According to an ML model of a learned potential, non-crystalline Ge13Sb34S53 has a density of 3.95 g/cc.
According to an ML model of a learned potential, non-crystalline Si17Sb18Se65 has a density of 4.09 g/cc.
At the ML model of a learned potential level, amorphous La54Si40Ti6 oxide shows a density of 4.80 g/cc.
At the ML model of a learned potential level, non-crystalline Si0.71Mg0.22Ta0.07O1.253N0.374 shows a density of 3.06 g/cc.
At the ML model of a learned potential level, non-crystalline Si0.59Mg0.41O1.474N0.078 shows a density of 2.57 g/cc.
At the ML model of a learned potential level, amorphous Sr58Si37Ta5 oxynitride with 21% N shows a density of 4.15 g/cc.
According to an ML model of a learned potential, non-crystalline Si7As33Sb24Te23S13 has a density of 4.93 g/cc.
According to an ML model of a learned potential, non-crystalline Ga16As13S71 has a density of 2.76 g/cc.
According to an ML model of a learned potential, non-crystalline Ga7As51Te15Se27 has a density of 4.72 g/cc.
At the ML model of a learned potential level, non-crystalline As13Te87 shows a density of 5.77 g/cc.
At the ML model of a learned potential level, amorphous Ga23Se54Pd23 shows a density of 4.65 g/cc.
At the ML model of a learned potential level, non-crystalline Ge37Te15Se48 shows a density of 4.50 g/cc.
According to an ML model of a learned potential, amorphous Si60Sc22Ta18 oxide has a density of 3.44 g/cc.
At the ML model of a learned potential level, non-crystalline As46Sb19Se18S17 shows a density of 4.48 g/cc.
According to an ML model of a learned potential, non-crystalline Ga14As25Se61 has a density of 4.41 g/cc.